Estimates, from a fitted model

# ML-estimated band gap [electron volts]; ML-estimated highest phonon frequency ω_max [cm⁻¹]; ML-estimated melting point [kelvin]; ML-estimated energy of formation [eV/atom]; ML-estimated Hill shear modulus [GPa]
KPdCl3 2.05, 338, 657, -1.3, 8
CuCo0.58Sn1.42S4 0.87, 359, 1057, -0.54, 30
C2/c AgBa2I5 3.74, 125, 867, -1.7, 10
RbLi5(PS4)2 3.64, 621, 983, -1.1, 13
Ag3AsSe2.4S1.6 1.36, 360, 786, -0.13, 11
GdBi2S4I 1.35, 286, 1277, -1.0, 22
Zn0.23Cd0.77Se 1.83, 212, 1448, -0.74, 18
Ba3Co2S6 1.20, 382, 1462, -1.6, 23
Sr3ScGa3Te9 0.91, 270, 1175, -1.1, 15
K2PtBr3.4I0.6 1.76, 233, 775, -1.3, 7.0
CrCoSO 0.89, 563, 1565, -1.2, 53
Pnma Sb3Si 0.52, 329, 767, 0.01, 21
HoFe0.6Cr0.4O3 1.89, 677, 2089, -3.0, 90
H3PbCCl3 3.77, 2683, 476, -0.57, 7.0
Y0.4Gd0.6I3 3.18, 180, 1026, -1.6, 8
MnCrSeO 1.56, 492, 1567, -1.3, 30
Si2S3 3.23, 644, 936, -0.73, 13
GaAs0.91Bi0.09 0.87, 269, 1253, -0.37, 43
Na0.57Ti1.43O3 3.45, 896, 1667, -3.1, 56
Na2ZnSn2Te6 1.09, 226, 764, -0.50, 8
Ga5C(MgO3)4 5.01, 1051, 1786, -2.5, 64
Rb2TeBr4I2 1.67, 195, 822, -1.0, 6.9
Ba2GeP2 0.95, 328, 1413, -1.0, 25
YbSr0.9Ba0.1O3 3.90, 644, 2258, -3.3, 57
MgS0.94F0.06 5.36, 302, 2003, -1.8, 49
P2/c NaBiTe1.05W0.95O8 3.06, 882, 1292, -1.7, 45
Zn0.94Pb0.06SeO3 4.50, 813, 950, -1.3, 25
MnO0.6S1.4 1.98, 630, 1148, -1.0, 34
CrH3 (chromium(III) hydride) 2.46, 1784, 768, 0.09, 62
In0.9Hg0.07Sb0.93Te0.1 0.29, 183, 765, -0.15, 20
La3CrBO9 2.56, 1289, 1694, -3.2, 36
CaIn2Ge4Ir4 0.26, 314, 1616, -0.51, 65